Crystal	Symmetry	Functional	Remark	top zone-centre optical mode [cm^-1]
triclinic Mn2NiTe2Pb3O15	P-1	ML-PBEsol+U	without LO-TO splitting	730
InPt2S3	R-3m	ML-r2SCAN	without LO-TO splitting	364